The numbers that follow are not calculations or measurements: all are machine-learned estimates of what the specified method would give. Some random noise has been added.

For reference, the estimated r2SCAN interfacial segregation energy for nitrogen at an interstitial site at the interface of Hf<sub>3</sub>Ge<sub>2</sub> on Si(001) (remark: an idealized interface) is -3.4 eV.
Our estimated HSE06 estimate of the pairing energy (neutral pair from neutral constituents, isolated defects minus complex) for the gold–ruthenium complex (Au_i–Ru_i) in diamond-cubic Ge is about 1.38 eV.
We report the estimated r²SCAN+rVV10 interfacial work of separation for Pd(111) on CaO(110) with carbon at 3.1 atoms per nm² trapped beneath the film (remark: this method failed a lab check: a work of adhesion's change between two substrates) as 2.0 J/m2.
Property: segregation energy (dopant energy at the best interface site minus that inside the semiconductor); system: interstitial gold at the interface between NbGe<sub>2</sub> and Si(110) (remark: an idealized interface); estimated r2SCAN value: about -2.5 eV.
